CaY2Au4Zn (No. 166)
functional: ML-r²SCAN
abs. cross section per particle volume (small sphere in water, 700–1350 nm): 4.66 μm²/μm³

La3Y3Sb3O2 (No. 99)
functional: ML-r2SCAN+rVV10
resistivity–mean free path product along the worst axis: 92 ×10⁻¹⁶ Ω m²

Mg3Ir2Al (No. 227)
functional: ML-r²SCAN
absorptive part ε_2 of the complex permittivity for 633 nm light: 21.8

Bi2Al4O9(010) grown on silicon(110), fit 4
functional: ML-r2SCAN+rVV10 with HSE06 band edges
E_c(Bi2Al4O9) - E_c(Si): 0.33 eV